Properties predicted by machine learning for possibly hypothetical materials (not calculations).

With ML-r2SCAN meta-GGA, we obtain for Mg3Pt2Ag [Aea2, #41] a minimum plasma energy ħω_p of 5.6 eV.
Calculations on Nb4SiPN2 [P-6m2] with ML-r2SCAN meta-GGA yield a minimum plasma energy ħω_p of 3.7 eV.
With ML-r2SCAN meta-GGA, we obtain for Ti2FeNiIr2Mg2 [P-4m2, #115] a minimum plasma energy ħω_p of 3.0 eV.
With ML-r2SCAN meta-GGA, we obtain for VPdAu [Ama2, #40] a minimum plasma energy ħω_p of 2.2 eV.